Estimated by a model fitted to DFT

1. m-hafnium(IV) oxide, Be_Hf-Li_Hf associate: ML-HSE06 binding energy (positive if they attract) (Be_Hf(+1) + Li_Hf(0) → Be_Hf–Li_Hf(+1)) 1.51 eV
2. carbon (C) in Fd-3m, Lu_C-C_i associate: ML-predicted HSE06 binding energy (positive if they attract) (between neutral defects) 3.99 eV
3. theta-aluminum(III) oxide, Fe_Al-P_Al associate: estimated HSE06 binding energy (positive if they attract) (Fe_Al(0) + P_Al(+2) → Fe_Al–P_Al(+2)) 0.05 eV
4. zinc-blende gallium monophosphide, complex formed by a substitutional Se impurity at the P site and interstitial vanadium: ML-HSE06 binding energy (positive if they attract) (Fermi level at the conduction band's bottom) 0.4 eV
5. 2H-moly disulfide in P6_3/mmc, As_S-Re_Mo associate: ML-predicted HSE06 binding energy (positive if they attract) (As_S(-1) + Re_Mo(+1) → As_S–Re_Mo(0)) 0.7 eV
6. rhombohedral lanthanum aluminium oxide, Cr_i-K_i associate: ML-estimated HSE06 binding energy (positive if they attract) (Cr_i(+4) + K_i(+1) → Cr_i–K_i(+5)) -0.37 eV
7. low quartz (silicon(IV) oxide), Ga_Si-N_i associate: ML-estimated HSE06 binding energy (positive if they attract) (Ga_Si(0) + N_i(+2) → Ga_Si–N_i(+2)) 1.86 eV
8. indium gallium zinc oxide (InGaZnO4) in P2/m, La_Zn-Y_Zn associate, ordered alloy structure: ML-HSE06 binding energy (positive if they attract) (La_Zn(+1) + Y_Zn(+1) → La_Zn–Y_Zn(+2)) -0.18 eV
9. wurtzite aluminium nitride in P6_3mc, Ga_Al-Sn_Al associate: ML-HSE06 binding energy (positive if they attract) (Ga_Al(0) + Sn_Al(+1) → Ga_Al–Sn_Al(+1)) 0 eV
10. hafnium zirconate (HfZrO4) in Pc, V_Zr-V_Zr associate, ordered alloy structure: surrogate HSE06 binding energy (positive if they attract) (v_Zr(0) + v_Zr(0) → v_Zr–v_Zr(0)) 1.46 eV
11. wurtzite gallium mononitride, P_Ga-N_i associate: ML-estimated HSE06 binding energy (positive if they attract) (Fermi level at the valence band's top) -1.26 eV
12. zinc-blende gallium monoarsenide in F-43m, Cl_As-Te_As associate: ML-HSE06 binding energy (positive if they attract) (Cl_As(0) + Te_As(+1) → Cl_As–Te_As(+1)) 0.3 eV